Estimated by a model fitted to DFT

Task: estimate the ML-predicted HSE06 result for a Te_N-v_N pair in wurtzite AlN (space group No. 186).
Answer: pairing energy for neutral defects (positive means attraction) 2.6 eV

Task: estimate the ML-estimated HSE06 result for Cl on C's site next to F on C's site in 3C-SiC (space group F-43m) (remark: shallow levels aren't counted).
Answer: (+2/+1) defect level above the top of the valence band 2.02 eV

Q: What does ML-HSE06 give for a Br_O-Si_In pair in bixbyite In₂O₃ (remark: shallow levels aren't counted)?
A: The (+4/+2) defect level below the bottom of the conduction band is 2.31 eV.

Q: What does surrogate HSE06 give for an As_O-B_Hf pair in ordered Hf₀.₅Zr₀.₅O₂ (space group No. 7) (ordered alloy) (remark: shallow levels aren't counted)?
A: The (+2/0) defect level below the bottom of the conduction band is 2.81 eV.

Q: What does surrogate HSE06 give for a Fe_Zn-Mo_Zn pair in B4 ZnO?
A: The pairing energy for Fermi level at the valence band maximum (positive means attraction) is -1.25 eV.

Task: estimate the estimated HSE06 result for Ge at a substitutional site paired with vanadium at a substitutional site in diamond cubic Si (remark: shallow levels aren't counted).
Answer: (+1/0) defect level above the top of the valence band 0.62 eV

Task: estimate the ML-predicted HSE06 result for a C_Al-Sn_Al pair in α-Al₂O₃ (space group No. 167) (remark: shallow levels aren't counted).
Answer: (+2/+1) defect level above the top of the valence band 4.38 eV

Q: What does ML-HSE06 give for a Hᵢ-Kᵢ pair in baddeleyite-type HfO₂?
A: The pairing energy for (Hᵢ–Kᵢ)•• formed from Hᵢ• + Kᵢ• (positive means attraction) is -0.07 eV.

Q: What does surrogate HSE06 give for Hf on Ga's site next to Se on N's site in wurtzite GaN (space group P63mc)?
A: The pairing energy for neutral defects (positive means attraction) is -0.72 eV.

Task: estimate the ML-predicted HSE06 result for a vacancy of O next to a vacancy of Zr in monoclinic ZrO2 (space group P21/c) (remark: shallow levels aren't counted).
Answer: (0/−2) defect level above the top of the valence band 1.61 eV

Task: estimate the ML-predicted r²SCAN result for F migration by the interstitial mechanism in SiO2 (space group P3221) (α-quartz, charge +1).
Answer: migration barrier 1.1 eV

Task: estimate the estimated HSE06 result for As on O's site next to Zr on Si's site in HfSiO4 (space group I41/amd).
Answer: pairing energy for (As_O–Zr_Si)′ formed from As_O′ + Zr_Si× (positive means attraction) 0.22 eV